Surrogate-model predictions

Q: What does ML-r2SCAN+rVV10 give for MgTiO3 (01-12) [R-3] deposited on GaF3 (01-12) [R-3c]?
A: The work of separation is 2 J m⁻².

Task: estimate the ML-r2SCAN+rVV10 result for ScTe (10-11) [P63/mmc] deposited on Ni (111) [Fm-3m].
Answer: work of separation 3.1 J m⁻²

Task: estimate the ML-r2SCAN+rVV10 result for K (100) [Im-3m] deposited on Pt (111) [Fm-3m].
Answer: work of separation 1.9 J m⁻²

Task: estimate the ML-r2SCAN+rVV10 result for R-3m RbNdSe2(10-14) on F-43m HfPdSn(110).
Answer: work of separation 1.1 J m⁻²

Q: What does ML-r2SCAN+rVV10 give for P63/mmc NbSe2(0001) on Pnma PdGe(011)?
A: The work of separation is 1 J m⁻².

Task: estimate the ML-r2SCAN+rVV10 result for the Ni (111)/Ta3N5 (110) interface (remark: this method failed its lab check).
Answer: work of separation 2.2 J m⁻²

Q: What does ML-r2SCAN+rVV10 give for KCl (110) [Fm-3m] deposited on CuI (110) [F-43m]?
A: The work of separation is 0.5 J m⁻².

Task: estimate the ML-r2SCAN+rVV10 result for R-3m LaCuO2(11-20) on F-43m AlAs(110).
Answer: work of separation 1.1 J m⁻²